HfH2 in contact with InGaAs2(001); ML-r2SCAN with HSE06 band edges (remark: this method failed a lab check); n-type barrier height: -0.19 eV
CdZnAs4 [Pc], As on Cd's site; ML-r2SCAN with HSE06 band edges (remark: further charges may be stable); (+/0) thermodynamic transition level above the valence band edge: 0.78 eV
NiSi2(110)/Ca(100) stack; ML-r2SCAN+rVV10 (remark: this method failed a lab check); interface separation energy: 2.01 J m-2
Ba4CaMg [P4/mmm]; ML-r²SCAN; formation energy: -0.01 eV/atom
ordered Hg0.25Mg0.75S [#215]; ML-r²SCAN; average linear thermal expansion coefficient at 300 K: 5.0 ppm/°C
TlCuPaS3 [Cmcm], at 300 K; ML-r²SCAN; κ_lat without phonon-isotope scattering: 1.31 W/(m K)
MgCuGa2O4 [P-6m2]; ML-HSE06; ion-clamped dielectric constant: 4.18
Al0.3125Ga0.6875As0.625P0.375/GaP1−xSbx (x = 0.1875), coherently strained to (001)-oriented GaAs; ML-HSE06+SOC (remark: this method failed a lab check); conduction band offset (GaP0.8125Sb0.1875 relative to Al0.3125Ga0.6875As0.625P0.375): -0.09 eV
CrPt electrode on amorphous HfO2, interfacial oxygen 2 nm⁻²; ML-r²SCAN (remark: a learned potential made the glass); unrelaxed work of separation: 2.88 J m-2
monolayer h-BN on Cd(10-10); ML-r2SCAN+rVV10 with HSE06 band edges (remark: this method failed a lab check); n-type barrier height: 2.71 eV
NiScSb [#216], N replacing Sb; ML-HSE06 (remark: further charges may be stable); (0/-) thermodynamic transition level above the valence band edge: 0.14 eV
Tl2Hg6Te [#15]; ML-r2SCAN+D4; shear modulus G: 6.1 GPa
AlAs(110)/SrSnO3(010) junction; ML-r2SCAN+rVV10 with HSE06 band edges; valence band offset (AlAs relative to SrSnO3): 2.63 eV
amorphous InSiOxNy (In:Si = 57:43, O:N = 56:44); ML-r²SCAN (remark: a learned potential made the glass); low-frequency dielectric constant: 14.1
GaCrS3 [#62]; ML-HSE06; predicted band-gap energy: 2.70 eV
hexagonal MoS2(0001)/BaCu4S3(011) junction; ML-r2SCAN+rVV10 with HSE06 band edges; valence band offset (MoS2 relative to BaCu4S3): -0.59 eV